| compound | space group | theory | real part of the refractive index for E ∥ c at 589 nm |
|---|---|---|---|
| orthorhombic Rb2HgBr3H | No. 71 | ML-r2SCAN+rVV10 shifted to the HSE06 gap | 1.91 |
| hexagonal MgNb6O16 | No. 180 | ML-r2SCAN shifted to the HSE06 gap | 2.42 |
| tetragonal CsLi2NbO4 | No. 121 | ML-r2SCAN shifted to the HSE06 gap | 1.79 |
| monoclinic Sr2Mg(OH)6 | No. 14 | ML-r2SCAN shifted to the HSE06 gap | 1.65 |
| monoclinic Ba2TlInF10 | No. 15 | ML-r2SCAN+U shifted to the HSE06 gap | 1.58 |
| Sr6WS2O15 | P-42m | ML-r2SCAN+rVV10 shifted to the HSE06 gap | 1.80 |
| monoclinic AcBi3S6 | No. 11 | ML-r2SCAN+rVV10 shifted to the HSE06 gap | 3.44 |
| tetragonal Cs2MgSnSe4 | No. 82 | ML-r2SCAN shifted to the HSE06 gap | 2.27 |
| TlK2FeO4 | C2/c | ML-r2SCAN shifted to the HSE06 gap | 2.05 |
| tetragonal Cs2AgF6 | No. 139 | ML-r2SCAN shifted to the HSE06 gap | 1.79 |
| tetragonal LiNaIn2Br8 | No. 119 | ML-r2SCAN+rVV10 shifted to the HSE06 gap | 1.89 |
| tetragonal RbCoGaF6 | No. 102 | ML-r2SCAN+U shifted to the HSE06 gap | 1.47 |
| Pb2CoTeO6 | P-1 | ML-r2SCAN+U shifted to the HSE06 gap | 2.35 |
| rhombohedral Tl3RhS6 | No. 148 | ML-r2SCAN shifted to the HSE06 gap | 4.01 |
| rhombohedral Cd2Fe3V(PO4)6 | No. 146 | ML-r2SCAN+U shifted to the HSE06 gap | 1.99 |
| orthorhombic FrLiAc2O4 | No. 63 | ML-r2SCAN shifted to the HSE06 gap | 1.94 |